# Estimates from a network trained on simulations (not first-principles results)

ML-DFT (r2SCAN) run on NaCaB5O9 (P21/c) finished: estimated band gap = 6.07 eV
ML-DFT (PBEsol) run on hexagonal Mn3Sn2B3 (P-6m2) finished: estimated band gap = 0.00 eV